Estimates, from a fitted model

Columns: ML-estimated band gap [electron volts]; ML-estimated bulk modulus B [GPa]; ML-estimated volume per atom V₀ [Å³]; ML-estimated melting point [K]
LiZn₀.₇₅Be₀.₂₅P | 2.19 65 15.32 1466
Ge2PdS6 | 1.66 27.1 21.4 917
K₂Sn₀.₉Ge₀.₁TeO₆ | 3.41 124 13.07 1533
Tl₁.₉₂K₀.₀₈Hg₃S₄ | 2.04 27.0 25.3 800
Cd₀.₂₁Hg₀.₇₉Te | 0.11 42.0 33.7 942
YKSiS₄ | 3.63 28.2 24.5 1323
In₂Sr₃P₄ | 1.36 51 26.7 1495
CuHgPS₄ | 2.08 48.9 20.7 950
RuMgBa₃O₆ | 0.94 106 15.28 1766
CuI₂ | 1.48 17.6 32.1 649
Cu₂ZrBa₂Se₅ | 1.13 49.6 24.8 1517
AlN₅Cl₃F₁₅ | 5.04 7.8 15.88 216
Al₀.₇₅B₀.₂₅H₃ | 5.08 26.0 9.47 565
Ga3SbW6N10 | 0.98 235 11.78 1937
Cu₀.₆₅Ga₀.₆₁₅Ge₀.₃₇₁₃Si₀.₀₀₃₇S₂ | 2.33 64 19.69 1234
Al₀.₉₇B₀.₀₃N | 6.02 216 10.28 2529
NaMgP | 1.88 42.5 21.4 1365
PbNa₂BaS₄ | 2.39 28.5 26.3 1129
MnHBrO | 4.39 33.2 15.75 852
Ru₀.₀₂Os₀.₉₈O₂ | 0.70 289 10.72 1912
GaV₂TmO₈ | 3.16 142 12.18 1584
Na₂Sr₀.₇₅Ba₀.₂₅V₄O₁₂ | 2.85 42.7 14.88 1075
Si₀.₀₈Sn₁.₉₂S₃ | 1.35 27.7 23.8 934
Ce₀.₉Sn₀.₁SiO₄ | 3.11 150 13.01 1763